{"formula": "Rb2Ag2ThS4", "sg": "C2/m", "xc": "ML-r²SCAN with spin–orbit coupling", "coefficient α of the linear-in-k spin splitting in the conduction band [eV Å]": 0.0000}
{"formula": "triclinic PSn3Sr8Te4", "sg": "P-1, triclinic", "xc": "ML-r²SCAN+rVV10", "stiffness matrix element C33 [GPa]": 57}